formula, symmetry, theory, result
GePd₂Pt, No. 69, ML-r2SCAN meta-GGA, formation energy from the elements -0.4 eV per atom
AgSc₂Ta, No. 123, ML-DFT-LDA, bulk modulus B_0 102 GPa